Si0.7Y0.3O1.85/Si stack / ML-r2SCAN with hybrid band edges (remark: a learned potential made the glass; this method failed a lab check) / electron barrier 2.38 eV
amorphous Hf1O1.22N0.52 on Si / ML-r2SCAN with hybrid band edges (remark: a learned potential made the glass; this method failed a lab check) / electron barrier 1.00 eV
Hf2Tm2O7/Si stack / ML-r2SCAN with hybrid band edges (remark: a learned potential made the glass; this method failed a lab check; 4f levels left out) / electron barrier 1.68 eV
Ta0.7Sc0.3O2.2/GaN stack / ML-r2SCAN with hybrid band edges (remark: a learned potential made the glass; this method failed a lab check) / electron barrier 1.51 eV
Nb0.7B0.3O2.2/Si stack / ML-r2SCAN with hybrid band edges (remark: a learned potential made the glass; this method failed a lab check) / electron barrier 0.31 eV
Dy0.6Hf0.4O1.7/GaN stack / ML-r2SCAN with hybrid band edges (remark: a learned potential made the glass; this method failed a lab check; 4f levels left out) / electron barrier 1.61 eV
Hf0.8Lu0.2O1.9/GaN stack / ML-r2SCAN with hybrid band edges (remark: a learned potential made the glass; this method failed a lab check) / electron barrier 1.84 eV
Y2O3/1L MoTe2 stack / ML-r2SCAN with hybrid band edges (remark: a learned potential made the glass; this method failed a lab check) / electron barrier 2.77 eV
Al0.7P0.3O1.5/GaN stack / ML-r2SCAN with hybrid band edges (remark: a learned potential made the glass; this method failed a lab check) / electron barrier 3.57 eV
Ac0.7Ga0.3O1.5/GaN stack / ML-r2SCAN with hybrid band edges (remark: a learned potential made the glass; this method failed a lab check) / electron barrier 1.32 eV
P0.9Sc0.1O2.4/1L MoTe2 stack / ML-r2SCAN with hybrid band edges (remark: a learned potential made the glass; this method failed a lab check) / electron barrier 2.26 eV
Ga0.5Si0.5O1.27N0.32/4H-SiC stack / ML-r2SCAN with hybrid band edges (remark: a learned potential made the glass; this method failed a lab check) / electron barrier 0.46 eV